Ag8 Al2 Mg1 (space group No. 12) by ML-r²SCAN → bulk over shear modulus 3.29